{"formula": "Lu6UO12", "sg": "R-3", "case": "Zr on Lu's site", "xc": "ML-DD-RSH-CAM", "remark": "further charges may be stable", "(0/1-) thermodynamic transition level above the valence band edge [eV]": 4.57}
{"formula": "orthorhombic SrMgGe", "sg": "Pnma", "case": "Mn_Mg defect", "xc": "ML-r²SCAN with HSE06 band edges", "remark": "further charges may be stable", "(0/1-) thermodynamic transition level above the valence band edge [eV]": 0.27}